# Properties predicted by machine learning for materials that may not exist

formula & method & interface energy [J/m2] \\
\hline
Cu$_{2}$As in contact with β-Ga$_{2}$O$_{3}$ (100) & ML-r2SCAN meta-GGA & 1.26 \\
ScSi on Ga2AsP(001) & ML-r2SCAN meta-GGA & -0.30 \\
PdSb on ZnS(001) & ML-r2SCAN meta-GGA & 1.05 \\
LaRu$_{2}$ in contact with zinc telluride (001) & ML-r2SCAN meta-GGA & -1.14 \\
platinum digermanide in contact with InAlAs$_{2}$ (001) & ML-r2SCAN meta-GGA & 0.65 \\
YIn$_{3}$ in contact with Cd$_{2}$SeTe (110) & ML-r2SCAN meta-GGA & -0.18 \\
YGe on β-Ga2O3(100) & ML-r2SCAN meta-GGA & -4.21 \\
La$_{3}$In in contact with AlGaN$_{2}$ (10$\bar{1}$0) & ML-r2SCAN meta-GGA & -0.56 \\
VSn2 on InGaAs2(110) & ML-r2SCAN meta-GGA & 0.74 \\
PtSn$_{2}$ in contact with boron phosphide (001) & ML-r2SCAN meta-GGA & 0.99 \\
PtCoO$_{2}$ in contact with InGaP$_{2}$ (110) & ML-r2SCAN meta-GGA & -1.74 \\
Pt$_{7}$Cu in contact with silicon (110) & ML-r2SCAN meta-GGA & -3.39 \\
yttrium antimonide in contact with InGaP$_{2}$ (001) & ML-r2SCAN meta-GGA & -0.01 \\
Ti$_{2}$Ga$_{3}$ in contact with aluminum nitride (000$\bar{1}$) & ML-r2SCAN meta-GGA & 2.09 \\
WN on Ge(110) & ML-r2SCAN meta-GGA & -0.76 \\
Nb3Sb on Si(001), with segregated P & ML-r2SCAN meta-GGA & 0.71 \\